Machine-learning estimates, not calculations

| formula | symmetry | case | method | remark | result |
|---|---|---|---|---|---|
| cubic Sc2O3 | Ia-3 | C_Sc-Ga_O complex | surrogate HSE06 | shallow levels aren't counted | ε(-2/-3) − E_V 4.9 eV |
| alpha-Al2O3 | R-3c | complex of S on the O site and Zr replacing an Al atom | surrogate HSE06 | shallow levels aren't counted | +3/+1 ionization level above the VBM 1.31 eV |
| 2H-MoS2 | - | nearest-neighbour pair of the Sc-on-Mo substitution and the P_S substitutional defect | surrogate HSE06 | - | defect-pair binding energy for P_S(-1) + Sc_Mo(-1) + 2 h⁺ → P_S–Sc_Mo(0) 0.36 eV |
| Hf0.5Zr0.5O2 in hafnia's polar orthorhombic form, with Hf and Zr in alternate (001) planes | - | I on O's site next to interstitial Cu | ML-HSE06 | - | binding energy, neutral complex from neutral partners 1.23 eV |
| wurtzite AlN | - | interstitial N immediately neighbouring C at a site normally held by N | ML-estimated HSE06 | - | equilibrium binding energy at the valence band's top 2.25 eV |
| ZrN | Fm-3m | barium migration by the vacancy mechanism, rock-salt, on Zr's site, paired with a vacancy of Zr | estimated r2SCAN | - | energy barrier for diffusion (excluding formation) 4.15 eV |
| crystalline InGaZnO4, with Ga and Zn ordered in rows | - | Ba atom occupying an In site next to Ga substituting for Zn | ML-estimated HSE06 | shallow levels aren't counted | transition level above valence band (+1/0) 0.48 eV |
| hexagonal La2O3 | - | Cl on O's site next to Cl on O's site | ML-estimated HSE06 | shallow levels aren't counted | thermodynamic charge transition level (-1/-2) from the valence band 5.25 eV |
| 4H-SiC | - | one Pt atom in place of a host Si atom next to a single N interstitial | surrogate HSE06 | shallow levels aren't counted | energy of the -2/-3 transition below the conduction band bottom 0.02 eV |
| wurtzite GaN | - | Te replacing a N atom paired with an extra, interstitial F atom | surrogate HSE06 | - | binding energy associated with Te_N(+2) + F_i(+1) → Te_N–F_i(+3) 0.94 eV |
| monoclinic ZrO2 | - | Sb on the Zr site next to Sc replacing a Zr atom | estimated HSE06 | - | reaction energy gain for Sb_Zr(+1) + Sc_Zr(-1) → Sb_Zr–Sc_Zr(0) 0.28 eV |
| zinc-blende GaP | - | Mo(i)^+1 | estimated HSE06 | - | migration barrier 1.35 eV |
| zinc-blende GaAs | F-43m | substitutional Ta on the Ga site and a vacancy left by a missing As atom on neighbouring sites | ML-predicted HSE06 | - | association energy for Ta_Ga(+2) + v_As(+1) → Ta_Ga–v_As(+3) -0.07 eV |
| c-Si | - | nearest-neighbor pair of a potassium atom at an interstitial site and barium at a silicon site | ML-HSE06 | shallow levels aren't counted | +2/+1 charge-state transition energy above the VBM 0.07 eV |
| tetragonal SrTiO3 | - | single Nb atom replacing Ti paired with P at a site normally held by Ti at nearest-neighbour distance | surrogate HSE06 | - | binding energy (attraction positive) for Nb_Ti(+1) + P_Ti(-1) → Nb_Ti–P_Ti(0) -0.02 eV |
| quartz-type GeO2 | - | nearest-neighbor pair of a Fe atom at an interstitial site and a missing O atom | surrogate HSE06 | shallow levels aren't counted | energy of the +1/0 transition above the valence band top 3.94 eV |
| rutile TiO2 | - | Ca_Ti substitution next to Y replacing a Ti atom | ML-predicted HSE06 | - | binding energy, neutral complex from neutral partners 0.34 eV |
| h-BN | P63/mmc | 1NN complex of interstitial Cr with one Be atom in an interstitial position | ML-HSE06 | - | fixed-charge binding energy (q = +2) 0.42 eV |
| monoclinic HfO2 | - | one Fe atom in place of a host Hf atom in the first coordination shell of Nb on the Hf sublattice | surrogate HSE06 | shallow levels aren't counted | transition level above valence band (+2/+1) 0.5 eV |
| beta-Si3N4 | - | S_N substitution next to interstitial lithium | estimated HSE06 | - | binding energy (positive if they attract) (between neutral defects) 2.32 eV |
| rock-salt MgO | - | C_O-Te_O pair | ML-HSE06 | shallow levels aren't counted | +2/+1 ionization level above the VBM 2.52 eV |
| C | Fd-3m | mobile interstitial Ga with charge -1, diamond-cubic | surrogate HSE06 | - | activation energy for migration 4.4 eV |
| bixbyite In2O3 | - | W at an In site beside a Ti atom occupying an In site | estimated HSE06 | shallow levels aren't counted | ε(+4/+3) − E_V 2.37 eV |
| rock-salt TaC | - | Ta-site O with an adjacent Ta vacancy | ML-estimated r2SCAN | - | energy barrier for diffusion (excluding formation) 5.37 eV |
| bulk 2H-WS2 | - | Cl in interstitial configuration in charge state +1 | ML-predicted r2SCAN | - | energy barrier for diffusion (excluding formation) 0.9 eV |
| zinc-blende InP | F-43m | Ga at a site normally held by P and a vacancy on the P sublattice side by side | estimated HSE06 | - | binding energy (positive if they attract) (between neutral defects) 1.21 eV |
| α-quartz SiO2 | - | first-neighbour pair formed by a single Ag atom replacing Si and C at a site normally held by O | surrogate HSE06 | shallow levels aren't counted | transition level above valence band (-3/-5) 7.16 eV |
| ZrSiO4 | I41/amd | As substituting for O next to a Sn atom occupying a Si site | estimated HSE06 | - | binding energy (positive if they attract) (between neutral defects) 0.5 eV |
| SnO2 | P42/mnm | mobile interstitial K with charge +1, rutile | ML-predicted r2SCAN | - | activation energy for migration 0.29 eV |
| YF3 | - | Ta in interstitial configuration carrying total charge +5, orthorhombic | surrogate r2SCAN | - | migration barrier 2.51 eV |